Surrogate-model predictions

film of rhombohedral CaSnF6(01-12) on orthorhombic calcium stannate (001) / estimated r2SCAN+rVV10 / work of separation W_sep: 1.3 J/m^2
film of hexagonal molybdenum diselenide (0001) on ReO3-type scandium fluoride (100) / estimated r2SCAN+rVV10 / work of separation W_sep: 0.2 J/m^2
film of cubic LaMg(110) on orthorhombic inverse perovskite Sr3SiO(001) / estimated r2SCAN+rVV10 (remark: this method failed a lab check: work of separation) / work of separation W_sep: 0.7 J/m^2
film of tetragonal pentaniobium trisilicide (101) on rhombohedral nickel(II) sulfide (10-11) / estimated r2SCAN+rVV10 / work of separation W_sep: 3.8 J/m^2
film of cubic YZn(100) on ferroelectric orthorhombic hafnium oxide (110) / estimated r2SCAN+rVV10 (remark: this method failed a lab check: work of separation) / work of separation W_sep: 2.1 J/m^2
C2/m Pt3Si(110) on P4mm PbTiO3(100) / estimated r2SCAN+rVV10 (remark: this method failed a lab check: work of separation) / work of separation W_sep: 1.5 J/m^2
film of cubic aluminum phosphide (110) on cubic ceria(110) / estimated r2SCAN+rVV10 / work of separation W_sep: 2 J/m^2
film of Pu2C3-type yttrium sesquicarbide (110) on cubic strontium zirconate (110) / estimated r2SCAN+rVV10 (remark: this method failed a lab check: work of separation) / work of separation W_sep: 1.8 J/m^2
gold(111)/lanthanum scandate (100) / estimated r2SCAN+rVV10 (remark: this method failed a lab check: a work of adhesion's change between two substrates) / work of separation W_sep: 0.9 J/m^2
film of rhombohedral cesium oxide (0001) on hexagonal molybdenum disulfide (0001) / estimated r2SCAN+rVV10 / work of separation W_sep: 0.4 J/m^2
film of hexagonal tungsten carbide (10-11) on hexagonal molybdenum mononitride (10-11) / estimated r2SCAN+rVV10 / work of separation W_sep: 6.1 J/m^2
film of trigonal BaMg2As2(0001) on cubic strontium chloride (111) / estimated r2SCAN+rVV10 / work of separation W_sep: 0.3 J/m^2